NaSrAlTiO₅ (C2)
functional: ML-r²SCAN+U+rVV10
remark: without LO-TO splitting
highest phonon wavenumber at q = 0 (without LO–TO splitting): 860 cm-1

ZnGa₂SeS₃ (P1)
functional: ML-r²SCAN
remark: without LO-TO splitting
highest phonon wavenumber at q = 0 (without LO–TO splitting): 354 cm-1

Sr9Li7Nb12O30 (P42/mmc)
functional: ML-r²SCAN
remark: without LO-TO splitting
highest phonon wavenumber at q = 0 (without LO–TO splitting): 760 cm-1

quadruple perovskite NdCu₃Fe₄O₁₂
functional: ML-r²SCAN+U
remark: without LO-TO splitting
highest phonon wavenumber at q = 0 (without LO–TO splitting): 604 cm-1

UTeO6 (Cmc21)
functional: ML-r²SCAN+U
remark: without LO-TO splitting
highest phonon wavenumber at q = 0 (without LO–TO splitting): 893 cm-1

Cs₂Rb₄Hf₃As₆ (Pnma)
functional: ML-r²SCAN+rVV10
remark: without LO-TO splitting
highest phonon wavenumber at q = 0 (without LO–TO splitting): 271 cm-1

SrMgBe₁₆C₆N₄ (P1̄)
functional: ML-r²SCAN
remark: without LO-TO splitting
highest phonon wavenumber at q = 0 (without LO–TO splitting): 1011 cm-1

In3CrO6 (P2/c)
functional: ML-r²SCAN
remark: without LO-TO splitting
highest phonon wavenumber at q = 0 (without LO–TO splitting): 667 cm-1

Mn(NH₃)₂Br₂ (C2/m)
functional: ML-r²SCAN+rVV10
remark: without LO-TO splitting
highest phonon wavenumber at q = 0 (without LO–TO splitting): 3662 cm-1

VW₄O₁₂ (Fmm2)
functional: ML-r²SCAN+U
remark: without LO-TO splitting
highest phonon wavenumber at q = 0 (without LO–TO splitting): 896 cm-1

La₃InCrSe₇ (P1)
functional: ML-r²SCAN
remark: without LO-TO splitting
highest phonon wavenumber at q = 0 (without LO–TO splitting): 252 cm-1

CrMo₂O₈(O₂) (P1̄)
functional: ML-r²SCAN+rVV10
remark: without LO-TO splitting
highest phonon wavenumber at q = 0 (without LO–TO splitting): 1214 cm-1

CsNa₂VSe₄ (I4̄2m)
functional: ML-r²SCAN
remark: without LO-TO splitting
highest phonon wavenumber at q = 0 (without LO–TO splitting): 350 cm-1

KLiSn₂Cl₆ (R3)
functional: ML-r²SCAN+rVV10
remark: without LO-TO splitting
highest phonon wavenumber at q = 0 (without LO–TO splitting): 301 cm-1

NiInAlTe3Se (P1)
functional: ML-r²SCAN+rVV10
remark: without LO-TO splitting
highest phonon wavenumber at q = 0 (without LO–TO splitting): 355 cm-1

TiSi₃ (P2₁/m)
functional: ML-r²SCAN
remark: without LO-TO splitting
highest phonon wavenumber at q = 0 (without LO–TO splitting): 461 cm-1